The numbers that follow are not calculations or measurements: all are machine-learned estimates of what the specified method would give. Some random noise has been added.

Here the E_bind (neutral pair from neutral constituents, isolated defects minus complex) for Cu on Si's site next to Ni on Si's site in zinc-blende SiGe (F-43m, an ordered alloy) is given by surrogate HSE06 hybrid DFT as 0.2 eV.
Density functional theory with surrogate HSE06 hybrid DFT puts the complex binding energy for neutral pair from neutral constituents (positive if bound) for a substitutional palladium atom complexed with a substitutional arsenic atom in diamond cubic silicon (Fd-3m) at 1.8 eV.
Method: surrogate HSE06 hybrid DFT; property: pair stabilization energy (energy saved by combining two neutral defects into a neutral complex); structure: an added hydrogen atom on top of the layer directly beside zirconium on the Mo sublattice in 1L-MoSe$_2$; value: 1.97 eV.
In surrogate HSE06 hybrid DFT, the binding energy for neutral defects (energy cost of separating the pair) associated with a vanadium-on-magnesium substitution neighboring a fluorine-on-oxygen substitution in rock-salt magnesium oxide is 0.54 eV.
With exchange and correlation described by surrogate HSE06 hybrid DFT, the binding energy (positive if they attract) (between neutral defects) for vanadium on Si's site next to interstitial Li in ZrSiO4 (I41/amd) is 0.69 eV.
Our surrogate r2SCAN meta-GGA estimate of the energy of segregation (dopant at the optimal interface site minus dopant in the semiconductor) for an interstitial cobalt atom at the interface of amorphous Al$_2$O$_3$ on Si(001) (remark: an idealized interface; a learned potential made the glass) is 0.25 eV.
Applied to substitutional selenium sitting between the SrSi (relaxed from COD 1538529) film and the SiGe(110) surface (remark: an idealized interface), surrogate r2SCAN meta-GGA gives the segregation energy (final minus initial energy as the dopant leaves the semiconductor interior for the best interface site) as -2.7 eV.
For reference, the surrogate r2SCAN meta-GGA interfacial segregation energy (energy at the preferred interface site, taking the semiconductor interior as zero) for interstitial fluorine located at the Si(111)/Mo$_3$Ge boundary (remark: an idealized interface) is -1.6 eV.
Turning to a complex of a Co interstitial and substitutional H in Ge, the surrogate HSE06 hybrid DFT pair binding energy (energy released on pairing) for neutral pair from neutral constituents amounts to 2.24 eV.
Property: pairing energy (neutral pair from neutral constituents, positive = bound); system: a Pt interstitial defect next to an O vacancy in anatase TiO$_2$ (I4$_1$/amd); surrogate HSE06 hybrid DFT value: 2.0 eV.
For the best-site segregation energy (interface minus semiconductor interior) of the Mo$_3$Ge/Ge(001) interface with a single antimony atom replacing Ge (remark: an idealized interface), surrogate r2SCAN meta-GGA yields -1.5 eV.
For an extra ruthenium atom between lattice sites sitting between the Mo$_2$B film and the Si(001) surface (remark: an idealized interface), we find the surrogate r2SCAN meta-GGA segregation energy (energy change on moving the dopant from inside the semiconductor to its most stable interface site) to be -2.57 eV.
In surrogate r2SCAN meta-GGA, the interfacial dopant segregation energy associated with nickel at an interstitial site sitting between the PtAl$_2$ film and the Si(110) surface (remark: an idealized interface) is -0.7 eV.
